Estimates, from a fitted model

# ML-estimated formation enthalpy [eV/atom]; ML-estimated T_m [K]; ML-estimated Debye temperature [kelvin]; ML-estimated mean atomic volume [Å³]; ML-estimated bulk modulus [GPa]
GdTeBr | -1.82 1458 160 33.5 28.4
Cl₆K₂LiPr (#225) | -2.43 919 220 27.2 22.1
Dy₂Se₃ | -2.10 1923 230 25.4 71
Ni₁₆O₇ (#217) | -0.60 1392 380 10.03 182
AlCu3 | -0.18 1300 330 12.40 131
La2Al4Cu9Ni2 | -0.31 1271 330 15.45 102
FeO₃Rh | -1.34 1625 500 10.18 220
Mn3AgI13 | -0.41 599 120 39.3 13.8